A fitted model's guesses for real and hypothetical materials:

With ML-r2SCAN+rVV10, we obtain for amorphous Pb53La47 oxide (remark: a learned potential made the glass) a Young's modulus of 43.4 GPa.
Calculations on cubic BaS(100)/cubic BAs(110) with ML-r2SCAN+rVV10 with HSE06 band edges yield a VBO (BaS relative to BAs) of -0.39 eV.
Calculations on the AgSbO2(101) surface (#15) with ML-r2SCAN+rVV10 yield a surface energy σ of 0.43 J/m2.
With ML-r2SCAN+rVV10, we obtain for amorphous In54Y32P14 oxide (remark: a learned potential made the glass) a mass density of 5.75 g/cm3.
Calculations on silicon magnesium aluminum oxide glass (Mg/(Si+Mg+Al) = 0.35, Al/(Si+Mg+Al) = 0.17) with an ML model of a learned potential yield a mass density of 2.56 g/cm3.
Calculations on Mg on Al's site in Ag2InAlTe4 (I-4) with ML-r2SCAN+rVV10 with HSE06 band edges (remark: further charges may be stable) yield a (0/−) charge transition level above the VBM of 0.04 eV.
With ML-r2SCAN+rVV10 with HSE06 band edges, we obtain for R-3m Sb2Te2Se(0001) on Fm-3m PbS(100) a VBO (Sb2Te2Se relative to PbS) of -0.24 eV.
Calculations on silicon lithium yttrium oxide glass (Li/(Si+Li+Y) = 0.17, Y/(Si+Li+Y) = 0.12) with ML-r2SCAN+rVV10 (remark: a learned potential made the glass) yield an energy of formation of -3.03 eV per atom.
Calculations on the MgSrP2O7(100) surface (#14) with ML-r2SCAN yield a surface energy σ of 0.74 J/m2.
With an ML model of a learned potential, we obtain for amorphous Si94La6 oxynitride with 19% N a mass density of 2.68 g/cm3.
Calculations on the NaNbO3–CaSnO3 heterointerface on a (001) BiScO3 substrate with an ML model of a dielectric-dependent hybrid + SOC (remark: this method failed a lab check) yield a CBO (CaSnO3 relative to NaNbO3) of 0.66 eV.
Calculations on Hg2LiBS4 (#82) with ML-r2SCAN yield a lattice contribution to the thermal conductivity at 300 K (directional average, single isotope per element, r2SCAN + BTE) of 0.76 W/m-K.
With ML-r2SCAN, we obtain for the Cu3Er2RbSe5(061) surface (#63) (remark: 4f levels left out) a VBM depth below vacuum of 4.23 eV.
With ML-r2SCAN+rVV10, we obtain for InK2Sb2 (#62) (temperature: 300) a lattice contribution to the thermal conductivity at 300 K (directional average, single isotope per element, r2SCAN + BTE) of 0.43 W/m-K.
With ML-r2SCAN, we obtain for NiCa4O3 (#99) an ω_p of 1.28 eV.
Calculations on Al2MnFr2H11 (#15) with ML-r2SCAN yield an electron band mass of 5.2 m_e.
Calculations on Pt2CuBaO6 (#11) with ML-r2SCAN yield a formation energy of -1.20 eV per atom.
With ML-PBEsol, we obtain for Cu14TiSrGe7 (#139) an electron-phonon resistivity at 300 K of 25.2 uOhm cm.
With ML-r2SCAN and r2SCAN+rVV10, we obtain for ReTcTe4 (P-1) a static dielectric constant ε_0 of 17.1.
With an ML model of the study of adsorption in HSE06 (starting from r2SCAN's structures), we obtain for the AlInO3(02-21) surface (#167) an E_ad of N using HSE06 of 2.34 eV.
With ML-HSE06 + SOC, we obtain for Hg0.5625Zn0.3125Mg0.125Se/In0.6875Al0.3125As on InP(001) (remark: this method failed a lab check) a VBO (Hg0.5625Zn0.3125Mg0.125Se relative to In0.6875Al0.3125As) of -0.36 eV.
Calculations on KAgPb2F6 (C2/c) with ML-r2SCAN yield an electron band mass of 1.33 m_e.
With ML-r2SCAN, we obtain for Fe and Ti on each other's sites in Fe2TiO5 (Pnma) (charge: 0) an energy required to interchange two atoms on nearby lattice sites of 1.01 eV.
Calculations on a substitutional vanadium impurity at the Si site in langasite-type NbAl3Ca3Si2O14 with ML-r2SCAN with HSE06 band edges (remark: further charges may be stable) yield a (+/0) charge transition level above the VBM of 3.60 eV.